Surrogate-model predictions

[ML-HSE06] zinc-blende InP (space group F-43m), K on In's site next to Se on P's site: association energy for K_In^{-} + Se_P^{+} ⇌ (K_In–Se_P)^{0} (positive = bound) = 0.7 eV
[ML-estimated HSE06] 2H-MoS2 (space group P63/mmc), Fe on Mo's site next to interstitial vanadium (V, which isn't a vacancy): association energy for Fe_Mo^{0} + vanadium_i^{+} ⇌ (Fe_Mo–vanadium_i)^{+} (positive = bound) = 0.19 eV
[surrogate HSE06] monoclinic HfO2, sodium-hydrogen pair (Na_Hf–H_i): association energy for Na_Hf^{-} + H_i^{+} ⇌ (Na_Hf–H_i)^{0} (positive = bound) = 0.87 eV
[estimated HSE06] wurtzite GaN (space group P63mc), Hf on Ga's site next to In on Ga's site: association energy for neutral pair from neutral constituents (positive = bound) = 0.02 eV
[ML-HSE06] cubic ZnSe, molybdenum-silicon pair (Mo_Zn–Si_Zn): association energy for neutral pair from neutral constituents (positive = bound) = 0.52 eV
[estimated HSE06] theta-Al2O3, potassium-scandium pair (K_Al–Sc_Al): association energy for neutral pair from neutral constituents (positive = bound) = 0.34 eV
[ML-estimated HSE06] InGaZnO4 (space group No. 10), hafnium-strontium pair (Hf_In–Sr_Ga), alloy in an ordered configuration: association energy for neutral pair from neutral constituents (positive = bound) = 2.73 eV
[surrogate HSE06] alpha-quartz SiO2 (space group P3221), Be on Si's site next to S on O's site: association energy for neutral pair from neutral constituents (positive = bound) = 4.26 eV
[estimated HSE06] wurtzite AlN (space group P63mc), interstitial H next to interstitial Li: association energy for Fermi energy at mid-gap (positive = bound) = 0.11 eV
[surrogate HSE06] zinc-blende GaAs (space group No. 216), oxygen-selenium pair (O_As–Se_As): association energy for O_As^{-} + Se_As^{+} ⇌ (O_As–Se_As)^{0} (positive = bound) = 0.71 eV
[estimated HSE06] wurtzite ZnO, fluorine-tantalum pair (F_O–Ta_Zn): association energy for F_O^{+} + Ta_Zn^{2+} ⇌ (F_O–Ta_Zn)^{3+} (positive = bound) = -1.18 eV
[ML-HSE06] bixbyite Sc2O3, silicon-iron pair (Si_Sc–Fe_i): association energy for Si_Sc^{+} + Fe_i^{2+} ⇌ (Si_Sc–Fe_i)^{3+} (positive = bound) = 0.36 eV
[estimated HSE06] monoclinic ZrO2, oxygen-sodium pair (O_Zr–Na_i): association energy for Fermi energy at mid-gap (positive = bound) = 0.97 eV
[estimated HSE06] 3C-SiC (space group F-43m), K on Si's site next to interstitial Li: association energy for K_Si^{+} + Li_i^{+} ⇌ (K_Si–Li_i)^{2+} (positive = bound) = 0.3 eV
[ML-HSE06] ordered Hf0.5Zr0.5O2 (space group No. 7), indium-scandium pair (In_Hf–Sc_Hf), alloy in an ordered configuration: association energy for neutral pair from neutral constituents (positive = bound) = 0.85 eV
[ML-estimated HSE06] cubic In2O3, calcium-molybdenum pair (Ca_In–Mo_In): association energy for Fermi energy at the conduction band edge (positive = bound) = 0.68 eV
[ML-estimated HSE06] CuAu-type In0.5Ga0.5As, niobium-silicon pair (Nb_Ga–Si_Ga), alloy in an ordered configuration: association energy for Nb_Ga^{2+} + Si_Ga^{+} ⇌ (Nb_Ga–Si_Ga)^{3+} (positive = bound) = -0.52 eV
[ML-HSE06] Si2N2O (space group No. 36), strontium-copper pair (Sr_Si–Cu_i): association energy for Sr_Si^{-} + Cu_i^{+} ⇌ (Sr_Si–Cu_i)^{0} (positive = bound) = 2.11 eV
[estimated HSE06] rutile TiO2, chlorine-titanium pair (Cl_O–Ti_i): association energy for neutral pair from neutral constituents (positive = bound) = 0.05 eV
[estimated HSE06] 2H-WSe2, silicon-tungsten pair (Si_Se–W_i): association energy for neutral pair from neutral constituents (positive = bound) = 2.78 eV
[ML-estimated HSE06] CaF2 (space group Fm-3m), C on Ca's site next to a vacancy of Ca: association energy for C_Ca^{2+} + V_Ca^{+} ⇌ (C_Ca–V_Ca)^{3+} (positive = bound) = 0.44 eV
[surrogate HSE06] zircon-type HfSiO4, beryllium-scandium pair (Be_Si–Sc_Hf): association energy for Be_Si^{+} + Sc_Hf^{0} ⇌ (Be_Si–Sc_Hf)^{+} (positive = bound) = 0.8 eV
[ML-estimated HSE06] zinc-blende AlAs (space group No. 216), silicon-lithium pair (Si_Al–Li_i): association energy for Si_Al^{+} + Li_i^{+} + 2 e⁻ ⇌ (Si_Al–Li_i)^{0} (positive = bound) = 0.09 eV
[estimated HSE06] cassiterite (SnO2), phosphorus-cobalt pair (P_O–Co_i): association energy for P_O^{0} + Co_i^{+} ⇌ (P_O–Co_i)^{+} (positive = bound) = 1.21 eV
[ML-HSE06] monoclinic Ga2O3, calcium-magnesium pair (Ca_Ga–Mg_Ga): association energy for Fermi energy at mid-gap (positive = bound) = -0.47 eV
[surrogate HSE06] c-Si, palladium-oxygen pair (Pd_Si–O_i): association energy for neutral pair from neutral constituents (positive = bound) = 0.57 eV
[surrogate HSE06] BN (space group F-43m), Zr on B's site next to interstitial F: association energy for Zr_B^{+} + F_i^{0} ⇌ (Zr_B–F_i)^{+} (positive = bound) = 1.28 eV
[ML-estimated HSE06] cubic ZnS, fluorine-silicon pair (F_S–Si_Zn): association energy for F_S^{+} + Si_Zn^{0} ⇌ (F_S–Si_Zn)^{+} (positive = bound) = 1.61 eV
[ML-estimated HSE06] cubic BAs, scandium-vacancy pair (Sc_B–V_B): association energy for Sc_B^{0} + V_B^{0} ⇌ (Sc_B–V_B)^{0} (positive = bound) = 0.8 eV
[ML-HSE06] zinc-blende Si0.5Ge0.5, niobium-nickel pair (Nb_Si–Ni_i), alloy in an ordered configuration: association energy for Nb_Si^{0} + Ni_i^{0} ⇌ (Nb_Si–Ni_i)^{0} (positive = bound) = 0.34 eV
[ML-HSE06] zinc-blende GaSb (space group F-43m), Al on Ga's site next to In on Ga's site: association energy for neutral pair from neutral constituents (positive = bound) = -0.01 eV